Surrogate-model predictions

Task: estimate the ML-r2SCAN+rVV10 result for amorphous Al0.51Zr0.49O0.18N1.04 (remark: a learned potential made the glass).
Answer: Young modulus 174 GPa

Task: estimate the ML-r2SCAN with HSE06 band edges result for Te on In's site in Y4In5Te3P3S6 in C2 (remark: further charges may be stable).
Answer: transition level ε(+/0) measured from the VBM 0.89 eV

Q: What does ML-r2SCAN+rVV10 give for monolayer arsenene on W(100)?
A: The energy per unit area to separate the interface into unrelaxed slabs is 5.23 J/m2.

Task: estimate the ML-r2SCAN+U result for FeRh3BaTe8 in P2_1 (remark: without LO-TO splitting).
Answer: highest-frequency Γ mode without LO–TO splitting 228 cm⁻¹

Task: estimate the ML-hybrid DFT (HSE06) result for Zr2Ga4Ru3 in C222.
Answer: estimated E_g 0.00 eV

Task: estimate the ML-r2SCAN+rVV10 with HSE06 band edges result for a tellurium-for-selenium substitution in ordered W0.875Mo0.125Se2 in P-6m2 (remark: further charges may be stable).
Answer: transition level ε(0/-) measured from the VBM 1.48 eV

Task: estimate the ML-DFT (r2SCAN) result for K3CdAg2HgF11 in P3.
Answer: bulk modulus B 49.3 GPa

Q: What does ML-DFT (r2SCAN) give for the TlCdNd (11-28) surface in P6_3/mmc?
A: The work function φ is 3.52 eV.